Surrogate-model predictions

## Na2O (110) (antifluorite structure) with an Ag (111) overlayer
estimated r2SCAN+rVV10 results
remark: this method failed a lab check: a work of adhesion's change between two substrates
work of interfacial separation per unit area: 0.83 J m⁻²

## Nb3Si2 (110) (P4/mbm) grown on CaSb2O6 (11-20) (P-31m)
estimated r2SCAN+rVV10 results
remark: this method failed a lab check: work of separation
interface separation energy: 3.88 J m⁻²

## P212121 KAs(001) on F-43m CdTe(110)
estimated r2SCAN+rVV10 results
interface separation energy: 0.47 J m⁻²

## CsF (100) (Fm-3m) grown on RuSe2 (100) (Pa-3)
estimated r2SCAN+rVV10 results
interface separation energy: 0.28 J m⁻²